Output of a DFT surrogate (not calculations):

At the ML-DFT (r2SCAN) level, SmHfN<sub>2</sub> (Cmmm) (remark: 4f levels left out) shows a predicted band gap of 0.00 eV.